All values below are estimates from a machine-learned model of what the named method would give, not calculations or measurements. Some random noise has been added.

For niobium(110) on Si-terminated lanthanum oxyorthosilicate (010) with chlorine at a dose of 3.2e14 cm^-2 between them (remark: this method failed a lab check: a work of adhesion's change between two substrates), we find the surrogate r²SCAN+rVV10 relaxed separation energy per unit area to be 0.6 J m⁻².
Using surrogate r²SCAN+rVV10, we find that the work of separation for magnesium aluminate (001) covered first with chlorine at a coverage of 0.55 ML and then with ruthenium aluminide (110) (remark: this method failed a lab check: a work of adhesion's change between two substrates) is about 0.5 J m⁻².
According to surrogate r²SCAN, the interface segregation energy for a substitutional magnesium atom at the interface that silicon(111) forms with lead (remark: an idealized interface) equals -1.7 eV.
The surrogate HSE06 data give the association energy (neutral defects, energy cost of separating the pair) for H replacing Ge complexed with Se replacing Si in zinc-blende SiGe (chemically ordered alloy) as about 2.39 eV.
Q: What is the surrogate r²SCAN+rVV10 interfacial work of separation (both surfaces relaxed, impurity retained by the one that binds it more strongly) for the rhodium(001)/dititanium nitride (111) interface with 3/4 ML of oxygen (remark: this method has passed no lab check, and failed one on pairs that react)? A: 1.5 J m⁻².
For the Ni_i-Hf_Be associate in wurtzite BeO, the surrogate HSE06 binding energy of the complex (energy cost of separating the pair) for neutral pair from neutral constituents is 0.9 eV.
Density functional theory with surrogate HSE06 puts the pair binding energy (positive = bound) for neutral pair from neutral constituents for a Si–Ni defect pair (Si_{O}–Ni_{i}) in hexagonal La2O3 (P-3m1) at 3.7 eV.
[surrogate HSE06] The binding energy Eb (energy cost of separating the pair) for neutral defects for a Bi–As defect pair (Bi_F–As_F) in cubic calcium fluoride is about 3.44 eV.
For reference, the surrogate r²SCAN segregation energy per dopant atom for an extra tungsten atom between lattice sites at the interface that germanium(110) forms with tantalum digermanide (remark: an idealized interface) is -3.8 eV.
System: Sn_Si–Bi_Si in zinc-blende SiGe (F-43m, long-range-ordered alloy); functional: surrogate HSE06; E_b for neutral pair from neutral constituents (energy released on pairing): 0.39 eV.
The surrogate r²SCAN prediction for the segregation energy (final minus initial energy as the dopant leaves the semiconductor interior for the best interface site) of osmium (hcp) on germanium(111) with substitutional boron at the interface (remark: an idealized interface) is -0.74 eV.
The surrogate r²SCAN functional places the segregation energy per atom (most stable interface position minus a position inside the semiconductor) for the cobalt interstitial at the boundary between silicon(110) and a film of Ni$_{3}$Ge (remark: an idealized interface) at -1.9 eV.
This section concerns an interface holding 8.1 hydrogen atoms per square nanometre between CuZn(110) and dinickel silicide (210) (remark: this method has passed no lab check, and failed one on pairs that react), whose work of adhesion (energy per area to part the interface into relaxed surfaces, leaving the impurity where the energy is lower) in surrogate r²SCAN+rVV10 is about 2.0 J m⁻².
